Surrogate-model predictions

Compound & Method & Remark & Work of separation [J/m²] \\
\hline
Zr(0001) on NbSi2(11−21) (C40 structure) & ML-estimated r²SCAN+rVV10 & this method has passed no lab check, and failed one on pairs that react & 4.22 \\
Pd$_3$Sn(110)/Pd(110) interface & ML-estimated r²SCAN+rVV10 & - & 4.13 \\
P63/mmc Nb2AlC(0001) on I4/mmm TiAl3(001) & ML-estimated r²SCAN+rVV10 & - & 4.62 \\
Pm-3m FeCo(110) on I4/mmm Pr2O2Te(101) & ML-estimated r²SCAN+rVV10 & this method failed a lab check: work of separation & 1.36 \\